Estimates for ideal, clean interfaces

At the ML-predicted r2SCAN+rVV10 level, Ti(0001) deposited on YB6(111) (calcium hexaboride type) (remark: this method has passed no lab check, and failed one on pairs that react) shows a work of separation of 3.88 J/m².
According to ML-predicted r2SCAN+rVV10, a film of ZrRu(111) on RbHoSe2(10-11) (remark: this method failed a lab check: work of separation) has a work of separation of 1.42 J/m².
According to ML-predicted r2SCAN+rVV10, a film of rhombohedral LaAlO3(01-12) on ZnGeP2(100) has a work of separation of 1.6 J/m².
At the ML-predicted r2SCAN+rVV10 level, a film of Li(110) on Ba2ZrS4(001) (remark: this method failed a lab check: work of separation) shows a work of separation of 0.87 J/m².
At the ML-predicted r2SCAN+rVV10 level, a film of YPt3(110) on NaBr(100) (remark: this method failed a lab check: work of separation) shows a work of separation of 0.69 J/m².
At the ML-predicted r2SCAN+rVV10 level, a film of Ti2C(100) on PbS(100) (remark: this method failed a lab check: work of separation) shows a work of separation of 2.61 J/m².
According to ML-predicted r2SCAN+rVV10, a film of InAs(110) on CsAu(110) has a work of separation of 0.55 J/m².
According to ML-predicted r2SCAN+rVV10, a film of hexagonal Si3N4(10-10) on OsP2(010) has a work of separation of 1.8 J/m².
According to ML-predicted r2SCAN+rVV10, a film of IrGe4(10-11) on CoSi2(111) has a work of separation of 2.3 J/m².
At the ML-predicted r2SCAN+rVV10 level, a film of DyH2(111) on WC(10-11) shows a work of separation of 2.72 J/m².
At the ML-predicted r2SCAN+rVV10 level, a film of HgPo(110) on SrTiO3(110) (remark: this method failed a lab check: work of separation) shows a work of separation of 0.46 J/m².
At the ML-predicted r2SCAN+rVV10 level, Fm-3m BaF2(110) on I-42d CuAlSe2(101) shows a work of separation of 0.63 J/m².